Properties predicted by machine learning for real and hypothetical materials:

According to ML-r2SCAN meta-GGA, the (1 1 1) surface of SbSe$_2$ (C2/c) (from the bulk band edges) has a VBM depth below vacuum of 5.32 eV. According to ML-r2SCAN meta-GGA, the (001) surface of CaZnBr4 (I41/a) (from the bulk band edges) has a VBM depth below vacuum of 7.56 eV.